Estimated by a model fitted to DFT

We ran ML-estimated r2SCAN+rVV10 on a film of Y3Ge4 (001) on SrTiO3 (110) (remark: this method failed a lab check: work of separation) and found that its W_sep is 2 J/m2.
When a film of Zr2Ni (110) on BeO (10-10) is calculated with ML-estimated r2SCAN+rVV10 (remark: this method failed a lab check: work of separation), the W_sep is 2.2 J/m2.
When Pnma Pt2Ge3(001) on P63/mmc NiSb(10-10) is calculated with ML-estimated r2SCAN+rVV10, the W_sep is 1.5 J/m2.
When Im-3m Fe(110) on R-3c InBO3(10-14) is calculated with ML-estimated r2SCAN+rVV10 (remark: this method failed a lab check: work of separation), the W_sep is 1.6 J/m2.
We ran ML-estimated r2SCAN+rVV10 on a film of Pt (111) on SrV2O6 (001) (remark: this method failed a lab check: work of separation) and found that its W_sep is 1 J/m2.
When a film of InPO4 (011) on rhombohedral Ga2O3 (01-12) is calculated with ML-estimated r2SCAN+rVV10, the W_sep is 1.3 J/m2.
When a film of NdHg (111) on rhombohedral Al2O3 (0001) is calculated with ML-estimated r2SCAN+rVV10 (remark: this method failed a lab check: work of separation), the W_sep is 1.8 J/m2.
When a film of Ca2Al2O5 (010) on CoCr2O4 (110) is calculated with ML-estimated r2SCAN+rVV10, the W_sep is 2 J/m2.
We ran ML-estimated r2SCAN+rVV10 on a film of TiTe2 (0001) on Cu2SnTe3 (101) and found that its W_sep is 0.4 J/m2.
When a film of Ag (111) on BiI3 (0001) is calculated with ML-estimated r2SCAN+rVV10 (remark: this method failed a lab check: work of separation), the W_sep is 0.4 J/m2.
When a film of LiBr (100) on PaOBr3 (10-1) is calculated with ML-estimated r2SCAN+rVV10, the W_sep is 0.2 J/m2.
We ran ML-estimated r2SCAN+rVV10 on a film of SmRh (111) on ThRh3 (111) and found that its W_sep is 3.5 J/m2.
We ran ML-estimated r2SCAN+rVV10 on a film of Mo (100) on Sb2Te3 (0001) (remark: this method failed a lab check: work of separation) and found that its W_sep is 2.7 J/m2.
When a film of CaHBr (001) on ZnSe (110) is calculated with ML-estimated r2SCAN+rVV10, the W_sep is 0.3 J/m2.
When a film of Nb3S4 (11-20) on Bi (01-12) is calculated with ML-estimated r2SCAN+rVV10, the W_sep is 0.6 J/m2.
We ran ML-estimated r2SCAN+rVV10 on a film of Ta3S2 (010) on V3B2 (100) and found that its W_sep is 2.1 J/m2.
We ran ML-estimated r2SCAN+rVV10 on a film of Nb3B4 (001) on WSi2 (001) and found that its W_sep is 5 J/m2.
When a film of PtCoO2 (0001) on Hf2Ge (101) is calculated with ML-estimated r2SCAN+rVV10, the W_sep is 5.7 J/m2.
We ran ML-estimated r2SCAN+rVV10 on Ag(001) on CoSi(001) (FeSi structure) (remark: this method has passed no lab check, and failed one on pairs that react) and found that its W_sep is 2.2 J/m2.
When a film of FePt (001) on AgScSe2 (10-12) is calculated with ML-estimated r2SCAN+rVV10 (remark: this method failed a lab check: work of separation), the W_sep is 2.3 J/m2.
When P63/mmc InGaO3(11-20) on P-4m2 InGaAs2(001) [zincblende (100)] is calculated with ML-estimated r2SCAN+rVV10, the W_sep is 1.3 J/m2.
We ran ML-estimated r2SCAN+rVV10 on a film of LaLuO3 (100) on BaZnF4 (010) and found that its W_sep is 1 J/m2.
We ran ML-estimated r2SCAN+rVV10 on a film of LaZn5 (11-21) on V2B3 (010) and found that its W_sep is 3.5 J/m2.
We ran ML-estimated r2SCAN+rVV10 on a film of FeB (001) on TiN (100) and found that its W_sep is 2.5 J/m2.
We ran ML-estimated r2SCAN+rVV10 on Pm-3m Ni3Ge(100) on I4/mmm Sr2ZnN2(001) (remark: this method failed a lab check: work of separation) and found that its W_sep is 1.8 J/m2.
When a film of YIr2 (100) on NaN3 (01-12) is calculated with ML-estimated r2SCAN+rVV10 (remark: this method failed a lab check: work of separation), the W_sep is 1 J/m2.
When Fm-3m NbN(100) on P6/mmm TaB2(10-11) is calculated with ML-estimated r2SCAN+rVV10, the W_sep is 2.3 J/m2.
When a film of YB12 (110) on Cr (100) is calculated with ML-estimated r2SCAN+rVV10, the W_sep is 5.3 J/m2.
We ran ML-estimated r2SCAN+rVV10 on I4/mmm Sr2ZnN2(001) on I-4 ZnAl2Se4(001) and found that its W_sep is 1.6 J/m2.
We ran ML-estimated r2SCAN+rVV10 on a film of TaNi3 (010) on ZrTe (10-10) and found that its W_sep is 2.2 J/m2.
When a film of TaS3 (10-1) on Mo3Ga (100) is calculated with ML-estimated r2SCAN+rVV10, the W_sep is 2 J/m2.
When a film of SrZn2P2 (0001) on K2SnCl6 (111) is calculated with ML-estimated r2SCAN+rVV10, the W_sep is 0.4 J/m2.